crystal, symmetry, theory, hyperbolic window width [eV]
K₃Ti₁₂S₈O₁₆, "R-3m, no. 166", ML-r2SCAN, 0.282
Hf2Ga3NbN6, C2/m, ML-r2SCAN, 0.480